Predictions of a model fitted to DFT for materials that may not exist (not calculations)

TaIr₂Ge₂ (tantalum iridium germanide) (Pnnm); ML-r2SCAN meta-GGA; bulk modulus B_0 221 GPa
YSe2F (Pm); ML-r2SCAN+rVV10; bulk modulus B_0 48.0 GPa
ReCoB₄ (rhenium cobalt boride) (Pmma); ML-DFT (PBEsol); bulk modulus B_0 321 GPa
Mn3Cr2FeNi2N2 (I-4m2); ML-r2SCAN meta-GGA; bulk modulus B_0 154 GPa
GdThTe₆ (gadolinium thorium telluride) (Amm2); ML-r2SCAN+rVV10; bulk modulus B_0 45.5 GPa
YCuAuGe (F-43m); ML-r2SCAN meta-GGA; bulk modulus B_0 104 GPa
WAgLuSeO₈ (P-1); ML-r2SCAN meta-GGA; bulk modulus B_0 86 GPa
Os₄Pr₆SrRb₂O₂₁ (P2₁/c); ML-r2SCAN meta-GGA; bulk modulus B_0 105 GPa
MgCr (Pm-3m); ML-r2SCAN meta-GGA; bulk modulus B_0 59 GPa
Sc₁₀Ga₃Sb₃ (scandium gallium antimonide) (P-62m); ML-r2SCAN+rVV10; bulk modulus B_0 82 GPa
SrPdSb (strontium palladium antimonide) (Pnma); ML-DFT (PBEsol); bulk modulus B_0 71 GPa
CaPdIn (P-3m1); ML-r2SCAN meta-GGA; bulk modulus B_0 56 GPa
YBiS3 (P21/m); ML-r2SCAN+rVV10; bulk modulus B_0 39.8 GPa
Ni3Co3O8 (R-3m); ML-r2SCAN meta-GGA; bulk modulus B_0 208 GPa
CuBeBiSe₃ (copper beryllium bismuth selenide) (I-42d); ML-r2SCAN meta-GGA; bulk modulus B_0 58 GPa
Ag₂SiP₂ (I-42d); ML-DFT (PBEsol); bulk modulus B_0 92 GPa